{"compound": "ZrSiSe", "space_group": "P4/nmm, no. 129", "method": "ML-r2SCAN+rVV10", "bulk elastic modulus [GPa]": 87}